compound  space group  theory  remark  top optical phonon [cm⁻¹]
Cs4CuGaTe4  Pban  ML-r²SCAN+rVV10  without LO-TO splitting  227
GaRh7O12  R-3  ML-r2SCAN  without LO-TO splitting  650
AgZnAuF6  P-31c  ML-r²SCAN+U  without LO-TO splitting  475
Na4Al3Ge3O12(BH4)  P-43n  ML-r2SCAN  without LO-TO splitting  2380
Na2[Sm(OH)4]Cl  P4/nmm  ML-r2SCAN  without LO-TO splitting  3775
U3NbC4  Pm-3m  ML-r2SCAN  without LO-TO splitting  484
Cr2NbSe4  Cm  ML-r2SCAN  without LO-TO splitting  286
BaNa7Co7H2Pt7O30  Imma  ML-PBEsol+U  without LO-TO splitting  1740
ZrRhSn  F-43m  ML-r2SCAN  without LO-TO splitting  186
Sr4Nb2O9  P-3c1  ML-r2SCAN  without LO-TO splitting  749
Rb2NiSe2  Cmc21  ML-r2SCAN  without LO-TO splitting  255
Sr9Gd4Sc2Mo2W4O36  P21  ML-r2SCAN  without LO-TO splitting  877
Li4(BH4)(NH2)3  I213  ML-r2SCAN  without LO-TO splitting  3490
MoCoSn  F-43m  ML-r2SCAN  without LO-TO splitting  238
NaNd2LaO6  P21/c  ML-r2SCAN  without LO-TO splitting  665
Rb2Pd3Se4  Fmmm  ML-r²SCAN+rVV10  without LO-TO splitting  253
Li2Ti4O9  P-3c1  ML-r²SCANh  without LO-TO splitting  830
YSbO3  Pnma  ML-PBEsol  without LO-TO splitting  635
AcMnGe  I4/mmm  ML-r2SCAN  without LO-TO splitting  198
Mn9Mo3S12O14  P1  ML-r²SCAN+U+rVV10  without LO-TO splitting  784
KGa2Cl7  Pna21  ML-r²SCAN+rVV10  without LO-TO splitting  409
Pb5Ru2O12  C2/m  ML-PBEsol+U  without LO-TO splitting  652
Sr4Mg3SiBO11  P-1  ML-r²SCAN+U  without LO-TO splitting  1042
La3HfSc6Co4  I41/amd  ML-r2SCAN  without LO-TO splitting  256
Sn2S3O8  P3m1  ML-r2SCAN  without LO-TO splitting  1156
KTaMoSe4  Pnnm  ML-r²SCAN+rVV10  without LO-TO splitting  313
Cu4TiS4  I-42m  ML-r²SCAN+rVV10  without LO-TO splitting  450
Ge2TiSiO6  R3m  ML-HSE06  without LO-TO splitting  998
SrAcGaZrO6  P21/m  ML-PBE0  without LO-TO splitting  761
BiSi2Se6  C2  ML-r2SCAN  without LO-TO splitting  482
BaSr4Si3  P4/mmm  ML-r2SCAN  without LO-TO splitting  286
Pr2Ti2O5Se2  P21/m  ML-r2SCAN  without LO-TO splitting  860